Surrogate-model predictions

I41/amd tungsten monoboride (001) covered by Pm-3m Pd3Sn(110); surrogate r2SCAN+rVV10; work of separation: 3.6 J/m²
Fm-3m holmium arsenide (100) covered by P42/mnm V8N(100); surrogate r2SCAN+rVV10; work of separation: 2.9 J/m²
Pm-3m potassium zinc fluoride (110) covered by P3121 barium zincate (01-12); surrogate r2SCAN+rVV10; work of separation: 1.2 J/m²
Fm-3m Li2Te(111) on R-3m GaGeTe(0001); surrogate r2SCAN+rVV10; work of separation: 0.2 J/m²
Pm-3m FeNi3(100) covered by I4/mcm ditantalum boride (101); surrogate r2SCAN+rVV10; work of separation: 4.6 J/m²
P2/c indium niobate (010) covered by Fd-3m YRh2(110); surrogate r2SCAN+rVV10 (remark: this method failed a lab check: work of separation); work of separation: 2.2 J/m²
lead(111)–osmium dioxide (110) (rutile structure) interface; surrogate r2SCAN+rVV10 (remark: this method has passed no lab check, and failed one on pairs that react); work of separation: 1.4 J/m²
I4/mmm Sr4P2O(001) covered by R-3c aluminum fluoride (01-12); surrogate r2SCAN+rVV10; work of separation: 0.7 J/m²
Pm-3m Mg3NF3(100) covered by Cmcm Pd3S(111); surrogate r2SCAN+rVV10 (remark: this method failed a lab check: work of separation); work of separation: 1.4 J/m²
P63/mmc niobium diselenide (0001) covered by Pm-3m NbRh3(111); surrogate r2SCAN+rVV10; work of separation: 2.1 J/m²
Fm-3m Cu(111) on Fd-3m LuIr2(100); surrogate r2SCAN+rVV10; work of separation: 3.5 J/m²
F-43m ScPtSb(110) covered by P6/mmm iron monostannide (0001); surrogate r2SCAN+rVV10 (remark: this method failed a lab check: work of separation); work of separation: 2 J/m²